## hexagonal CaO (calcia) in #186, (10-10) facet, from the bulk band edges
ML-HSE06 results
ionisation energy: 4.81 eV